Approximate values: calculated results with some random noise added.

Note on monolayer InSe stacked on monolayer MoS$_2$ (remark: this method failed a lab check: barrier for holes): valence-band offset (MoS$_2$ minus InSe) with approximate r2SCAN+rVV10 with HSE06 band edges is about 0.3 eV.
We consider F substituting for O ($\mathrm{F_{O}}$) in wurtzite BeO, for which the approximate HSE (+1/−1) CTL above the VBM is about 7.72 eV.
As for In0.6875Ga0.3125Sb/InSb on InSb(001) (remark: a layer has next to no gap), the valence-band offset (In$_{0.6875}$Ga$_{0.3125}$Sb minus InSb) with approximate HSE06+SOC comes out at 0.30 eV.
We report the approximate HSE migration energy (E$_m$) for three-dimensional transport for migration of the Al interstitial in zincblende GaAs (F-43m, cubic, q = +1) as about 1.4 eV.
If approximate r²SCAN is used for the Ta–vacancy pair moving on the Ti sublattice in anatase TiO$_2$ (I4$_1$/amd, tetragonal, q = -3) (remark: The r2SCAN search in 96 sites also met a path whose top is at only about 2.3 eV), the resulting energy of the highest saddle point for an impurity jump is about 1.9 eV.
[approximate r2SCAN with hybrid band edges] The hole injection barrier for amorphous Ti$_{0.8}$Ta$_{0.2}$O$_{2.1}$/Si (remark: a learned potential made the glass; this method failed its lab check) is 3.17 eV.
For iron sitting on aluminum or gallium sites where the AlAs layer meets the underlying GaAs(001) (1.56 x 10^14 cm^-2), the energy difference ΔE when replacing Ga in the fourth GaAs atomic layer, measured from the main interface site at the approximate r²SCAN level of theory is about 0.0 eV.
Our approximate HSE estimate of the binding energy E$_b$ (neutral defects, positive if bound) for P substituting for C paired with Ti substituting for Si ($\mathrm{P_{C}}$–$\mathrm{Ti_{Si}}$) in 4H-SiC is about 1.6 eV.
Result for migration of the Mn interstitial in θ-Al$_2$O$_3$ (C2/m, monoclinic, q = 0, unpaired electrons: 3), approximate HSE level, E$_{mig}$ along [0 1 0]: 0.01 eV.
For Al substituting for La paired with Sr substituting for La ($\mathrm{Al_{La}}$–$\mathrm{Sr_{La}}$) in A-type La$_2$O$_3$ (remark: the host may rearrange around Al_La–Sr_La(+1)), approximate PBE0 gives the (+1/0) CTL above the VBM as 1.2 eV.
